Machine-learning estimates, not calculations

compound; functional; remark; ideal work of separation [J/m²]
Ga(010) on NaF(110) (rock salt structure); ML-predicted r²SCAN+rVV10; this method failed a lab check: a work of adhesion's change between two substrates; 0.35
Pnma YScO3(110) on P63/mmc WS2(0001); ML-predicted r²SCAN+rVV10; -; 0.34
CsCl-type PrHg(110) grown on cubic TiW(110) [bcc (110)]; ML-predicted r²SCAN+rVV10; -; 2.58
CuAu(101) on CoSi(110) (FeSi structure); ML-predicted r²SCAN+rVV10; this method has passed no lab check, and failed one on pairs that react; 2.49
Immm Nb3B4(001) on Pm-3m NbRh3(110); ML-predicted r²SCAN+rVV10; -; 5.2
CuAu(101) on NbSi2(11−21) (C40 structure); ML-predicted r²SCAN+rVV10; this method has passed no lab check, and failed one on pairs that react; 2.82
hexagonal AuSn(10-11) grown on hexagonal BaAgSb(0001); ML-predicted r²SCAN+rVV10; this method failed a lab check: work of separation; 1.09
Fd-3m HfW2(111) on P6/mmm La10Si8O3(10-10); ML-predicted r²SCAN+rVV10; -; 3.48
hexagonal Ti(0001) grown on tetragonal Ti4O5(101); ML-predicted r²SCAN+rVV10; -; 4.03
cubic ScPt3(111) grown on fluorite-type NiSi2(110); ML-predicted r²SCAN+rVV10; -; 3.45
cubic NbO(100) grown on orthorhombic AlO2H(100); ML-predicted r²SCAN+rVV10; this method failed a lab check: work of separation; 1.09
α-GaGeTe(0001) grown on cubic BaTe(100); ML-predicted r²SCAN+rVV10; -; 0.28
hexagonal PtSn(10-10) grown on cubic ScPt(110); ML-predicted r²SCAN+rVV10; -; 2.28
tetragonal Mo5Ge3(110) grown on hexagonal NiAs(10-10); ML-predicted r²SCAN+rVV10; -; 2.81
monoclinic Nb2Se(001) grown on monoclinic La2Si2O7(001); ML-predicted r²SCAN+rVV10; this method failed a lab check: work of separation; 0.76
F-43m NiMnSb(100) on Fm-3m TaC(100); ML-predicted r²SCAN+rVV10; -; 2.36